At the ML-RPBE level, Al₃Ga₂NiAu₂(0001) (P-3m1) shows a RPBE adsorption energy of N of 1.05 eV. According to ML-HSE06, Bi₂CrO₆ (P3) has an electronic dielectric constant of 5.61. According to ML-r2SCAN+rVV10, Zn and Mg on each other's sites in ordered Mg₀.₅Zn₀.₅Te (Pmc2₁) (charge: 0) has a site-exchange energy for two neighboring atoms of -0.03 eV. At the ML-r2SCAN level, Mg₃In₅ (Cmmm) shows a Drude plasma frequency of 8.11 eV.